Q: What does ML-r2SCANh give for CsPrHgSeS2 (R-3m)?
A: The high-frequency dielectric constant ε∞ is 4.89.

Task: estimate the ML-r2SCAN meta-GGA result for Ge19S22 (Amm2).
Answer: optical dielectric constant calculated with r2SCAN 10.1